A fitted model's guesses for possibly hypothetical materials (not first-principles results):

Calculations on Ca2BaAuSb2 (space group Pm) with ML-HSE06 yield a predicted energy band gap of 0.00 eV.

Calculations on Cu2Hg2O5 (space group P1) with ML-HSE06 yield a predicted energy band gap of 1.41 eV.

Calculations on Rb2Li2PdO4 (space group P1, no. 1) with ML-HSE06 yield a predicted energy band gap of 2.18 eV.

With ML-HSE06, we obtain for Cs4(CN)I3 (space group P21, no. 4) a predicted energy band gap of 5.09 eV.

With ML-G0W0 with spin-orbit coupling, we obtain for LaSeS (space group P21/c, no. 14) a predicted energy band gap of 0.76 eV.

With ML-HSE06, we obtain for Li2SnSe3 (space group Cc, no. 9) a predicted energy band gap of 2.31 eV.

With ML-HSE06, we obtain for HfTa2O7 (space group P63/m, no. 176) a predicted energy band gap of 5.66 eV.

With ML-HSE06 with spin-orbit coupling, we obtain for CdGeAsP (space group I-4, no. 82) a predicted energy band gap of 1.02 eV.

With ML-G0W0 with spin-orbit coupling, we obtain for Cd2Ge2As3P (space group C2, no. 5) a predicted energy band gap of 0.66 eV.

Calculations on Cs2GeSe3 (space group Cmce, no. 64) with ML-HSE06 yield a predicted energy band gap of 2.65 eV.

Calculations on BaBiAuTe3 (space group C2/m) with ML-HSE06 yield a predicted energy band gap of 0.66 eV.

Calculations on Ti2Te3S (space group Pm, no. 6) with ML-HSE06 yield a predicted energy band gap of 0.00 eV.